Predictions of a model fitted to DFT for known or invented materials.

ML-r²SCAN+rVV10 run on C19H16N2O [P-1] finished: electron effective mass along [001] = 4 m_0
ML-r²SCAN+rVV10 run on C2H8LiBrN2O4 [P21/c] finished: modulus of hydrostatic compression = 16 GPa
ML-r2SCAN run on Ac2Cu(SO4)2(OH)4 [P21/c] finished: average volume per atom = 12 A^3/atom
ML-r2SCAN run on Zr3Ge2W5 [Pmmn] finished: real permittivity ε′ at 633 nm = 4